# Machine-learning estimates (not simulated directly)

## CuCoS2(1 0 0) slab [I-42d, no. 122]
ML-r2SCAN results
E_vac − E_VBM: 5.7 eV

## Th6Ga3Ir18Rh2 [Fm-3m, no. 225]
ML-r2SCAN results
bulk modulus B0: 233 GPa

## YCr(BO3)2 [R-3], (01-12) surface, from the bulk band edges
ML-r2SCAN+U results
E_vac − E_VBM: 7.3 eV

## ThMo6In3S5 [R3], neutral In vacancy, In-rich
ML-r2SCAN+rVV10 results
E_form: 1.1 eV

## Ru31P [Pc, no. 7]
ML-r2SCAN results
elastic shear modulus: 206 GPa

## BeAlAsTe(11-20) slab [R3m, no. 160]
ML-r2SCAN+rVV10 results
E_vac − E_VBM: 5.5 eV

## LaThScCrSnS8 [P2_12_12_1, no. 19]
ML-r2SCAN+rVV10 results
ΔHf: -1.7 eV/atom

## CuZn(110) on SrF2(111) (fluorite structure)
ML-r2SCAN+rVV10 results
remark: this method failed a lab check
ideal work of separation (W_sep): 0.4 J m-2

## ZnSiSbAs [I2_12_12_1, no. 24], at a temperature of 300 K
ML-r2SCAN+rVV10 results
isotopically pure lattice thermal conductivity: 16 W/(m·K)

## NaNbO3 [R-3, no. 148], neutral oxygen monovacancy, O-rich growth conditions
ML-r2SCAN results
E_form: 6.0 eV

## K2Ra3Nb2Re2O13(1 1 1) slab [Cmcm, no. 63]
ML-r2SCAN results
E_surf: 1.0 J m-2

## glassy Zr–Mg–O (20 at.% Zr, 20 at.% Mg and 60 at.% O)
ML-r2SCAN+rVV10 results
remark: a learned potential made the glass
energy of formation ΔEf: -3.4 eV/atom

## GaSb/In0.6875Ga0.3125As0.5625P0.4375 heterojunction (substrate: InP0.9375Sb0.0625(110))
ML-HSE06 with spin–orbit coupling results
remark: this method failed a lab check
conduction band offset of the second layer with respect to the first layer: -0.7 eV

## Ge3O7 [C2/m]
ML-r2SCAN+rVV10 results
ΔHf: -1.5 eV/atom

## PdGeI6(0001) slab [R-3, no. 148], from the bulk band edges
ML-HSE06 results
E_vac − E_VBM: 6.4 eV

## GaAs0.5P0.5/In0.125Al0.1875Ga0.6875As on GaP(110)
ML-HSE06 with spin–orbit coupling results
remark: this method failed a lab check
valence band offset of the first layer with respect to the second layer: -0.3 eV